- Ca3La2Te6 (R-3m): ML-r2SCAN+rVV10 shifted to the HSE06 gap birefringence at 589 nm 0.121
- HoIn3S4 (#9), F_S defect, growth conditions giving the lowest defect formation energy: ML-r2SCAN+rVV10 with HSE06 band edges (remark: further charges may be stable) defect formation energy at the valence band maximum (q = +1) -0.10 eV